ML estimates for real and hypothetical materials (not simulated directly):

When AgFe$_{2}$ (space group No. 227) is calculated with ML-r2SCAN meta-GGA, the imaginary dielectric function ε$_{2}$ (interband only) at 2 eV is 17.3. When CeCr$_{2}$Hg$_{20}$ (space group No. 140) is calculated with ML-r2SCAN meta-GGA, the imaginary dielectric function ε$_{2}$ (interband only) at 2 eV is 24.2. When Mg$_{3}$Si$_{5}$ (space group No. 190) is calculated with ML-r2SCAN meta-GGA, the imaginary dielectric function ε$_{2}$ (interband only) at 2 eV is 24.2. When As$_{2}$MgTa$_{4}$Ge$_{3}$ (space group No. 115) is calculated with ML-r2SCAN meta-GGA, the imaginary dielectric function ε$_{2}$ (interband only) at 2 eV is 18.1. We ran ML-r2SCAN meta-GGA on ZrMoC4 (space group P4/mnc) and found that its imaginary dielectric function ε$_{2}$ (interband only) at 2 eV is 15.5. We ran ML-r2SCAN meta-GGA on Pr$_{3}$Ga$_{2}$ (space group No. 123) and found that its imaginary dielectric function ε$_{2}$ (interband only) at 2 eV is 23.0. When LuPt$_{3}$ (space group No. 221) is calculated with ML-r2SCAN meta-GGA, the imaginary dielectric function ε$_{2}$ (interband only) at 2 eV is 18.3. When WBe$_{2}$ (space group No. 227) is calculated with ML-r2SCAN meta-GGA, the imaginary dielectric function ε$_{2}$ (interband only) at 2 eV is 24.7. We ran ML-r2SCAN meta-GGA on Zr$_{3}$Nb$_{2}$Ge$_{6}$N$_{10}$ (space group No. 160) and found that its imaginary dielectric function ε$_{2}$ (interband only) at 2 eV is 8.7. When Ca2IrPtCu (space group P4/mmm) is calculated with ML-r2SCAN meta-GGA, the imaginary dielectric function ε$_{2}$ (interband only) at 2 eV is 16.3. When AgAu5Bi (space group P4/mmm) is calculated with ML-r2SCAN meta-GGA, the imaginary dielectric function ε$_{2}$ (interband only) at 2 eV is 11.5. We ran ML-r2SCAN meta-GGA on Fe$_{9}$Ni$_{4}$Sn$_{2}$Pd$_{13}$ (space group No. 225) and found that its imaginary dielectric function ε$_{2}$ (interband only) at 2 eV is 21.1. We ran ML-r2SCAN meta-GGA on HfSn$_{5}$Ir$_{2}$Rh$_{2}$ (space group No. 71) and found that its imaginary dielectric function ε$_{2}$ (interband only) at 2 eV is 18.7. When La$_{6}$CoRh$_{2}$Au (space group No. 146) is calculated with ML-r2SCAN meta-GGA, the imaginary dielectric function ε$_{2}$ (interband only) at 2 eV is 18.2. When BiSe2 (space group P-3m1) is calculated with ML-r²SCAN+rVV10, the imaginary dielectric function ε$_{2}$ (interband only) at 2 eV is 5.13. When TaCu$_{3}$ (space group No. 44) is calculated with ML-r2SCAN meta-GGA, the imaginary dielectric function ε$_{2}$ (interband only) at 2 eV is 21.4.